These calculated values have been blurred a little, so none is exact.

The approximate r2SCAN+rVV10 data give the unrelaxed work of separation for the 1L-PdSe2/PtTe2 interface as 0.21 J/m².
The approximate r2SCAN+rVV10 with HSE06 band edges result for the hole barrier from the lower sheet into the upper of the 2D heterostructure ScOBr/In2Se3-tet (remark: this method failed a lab check: barrier for holes) is about 2.54 eV.
Result for Be substituting for Ge or Si at the Si0.5Ge0.5/Si(111) heterointerface (0.65×10¹⁴/cm²) (remark: the alloy is an ordered stand-in), approximate r²SCAN level, segregation energy (from the interior of Si): about -0.57 eV.
The entry for a pair made of a C atom occupying an O lattice site and a C atom occupying an O lattice site in α-Al2O3 (R-3c, No. 167) (remark: C_O–C_O(+6) may not be converged; C_O–C_O(+4) may not be converged; the host may rearrange around C_O–C_O(+4); a level of C_O–C_O may be missing) records the approximate HSE06 transition level above valence band (+6/+4) as about 1.0 eV.
In the approximate HSE06 description of a pair made of a Li interstitial and a Cd atom occupying a Ga lattice site in wurtzite GaN (P63mc, No. 186), the binding energy (positive if they attract) (between neutral defects) is about 3.51 eV.
Q: What is the approximate HSE06 binding energy (positive if they attract) (between neutral defects) for C on N's site next to Ca on Ga's site in wurtzite GaN (P63mc)? A: about 0.90 eV.
Result for the Co Σ19(331) GB with interstitial F at site 1, approximate r2SCAN (Ansatz, grain ang: 14, mesh ang: 32, relaxed ang: 10) level, segregation energy per defect: -2.13 eV.
The table lists the approximate HSE06 (Ansatz, on a learned potential's structure, coarse mesh) segregation energy per defect for the W Σ9(114) grain boundary with O at interstitial site 1 (2× supercell) as -2.56 eV.
